Crystal & Functional & Electron barrier height [eV] \\
\hline
interface between Tl(0001) and HfSiO4(100) & ML-r²SCAN+rVV10 with HSE06 band edges & 2.1 \\